Estimates for ideal, clean interfaces

{"formula": "Pm-3m ThTe(110) on Cmcm NbB(001)", "xc": "ML-estimated r2SCAN+rVV10", "work of separation [J/m²]": 2.65}
{"formula": "Ti(10-10) with a Nb3Pt(110) overlayer", "xc": "ML-estimated r2SCAN+rVV10", "work of separation [J/m²]": 4.85}